Output of a DFT surrogate for known or invented materials (not simulated directly):

- Ag2LiSiSe4 (P-3): ML-r²SCAN interband contribution to ε$_{2}$ at 2 eV 0.97
- La$_{4}$Sc$_{6}$Ni$_{15}$Bi$_{5}$ (Cmmm, orthorhombic): ML-r²SCAN reflectivity for light of wavelength 450 nm 49.1 %
- CaNi$_{2}$Pd (R-3m, rhombohedral): ML-r²SCAN absolute spin polarisation at the Fermi level 45.6 %
- Ca$_{8}$SrCu$_{7}$F$_{32}$ (P1, triclinic): ML-r2SCAN+U energy by which FM order is favored over the best competing order 0 meV per magnetic atom
- Sr$_{2}$CrCu$_{2}$C$_{3}$ (R3m, rhombohedral): ML-r²SCAN ρ$_{calc}$ 4.95 g cm⁻³
- BaCuGdF7 (C2): ML-r2SCAN+U shifted to the HSE06 gap index of refraction at 589 nm 1.51
- C$_{6}$H$_{8}$Si$_{4}$Zn (P-1, triclinic): ML-r2SCAN+rVV10 universal anisotropy index A^U 3.7
- AlF$_{3}$ (aluminium trifluoride) (Cm, monoclinic), at 300 K: ML-r²SCAN Γ$_{4ph}$ as a percentage of Γ$_{total}$ for heat-carrying phonons 10.5
- YbVN$_{2}$ (Fd-3m, cubic): ML-r²SCAN magnetic polarization J 0.022 T
- Sr$_{2}$(CO$_{3}$)F$_{2}$ (Pbcn, orthorhombic): ML-r²SCAN highest lattice vibrational frequency 1553 cm⁻¹
- Y$_{4}$RuIr$_{2}$ (R-3m, rhombohedral): ML-r²SCAN width of the photon-energy range with hyperbolic dispersion 0.000 eV
- CsSr2As (R-3m): ML-r²SCAN width of the photon-energy range with hyperbolic dispersion 0.000 eV